Estimates for ideal, clean interfaces

Formula & Method & Interface separation energy [J m-2] \\
\hline
BaAg$_{2}$ (011) on a Pd$_{4}$Se (110) substrate & surrogate r²SCAN+rVV10 & 2.41 \\
Fm-3m MgS(100) on Pnma SrHfO3(101) & surrogate r²SCAN+rVV10 & 0.9 \\